Compound, Theory, Remark, Estimated Tauc bandgap Eg [eV]
non-crystalline Hf0.81Al0.12Mg0.07O1.87, ML-r²SCAN with HSE06's shift, a learned potential made the glass; this method failed a lab check, 5.56